Machine-learning estimates, not calculations

double perovskite Ca₃WO₆ (001) grown on orthorhombic CaZrO₃ (001) was studied in ML-predicted r2SCAN+rVV10, where its work of separation equals 1.59 J/m².
Within ML-predicted r2SCAN+rVV10, Li (110) on TiSi₂ (001) (C49 structure) (remark: this method has passed no lab check, and failed one on pairs that react) is found to have a work of separation of 1.85 J/m².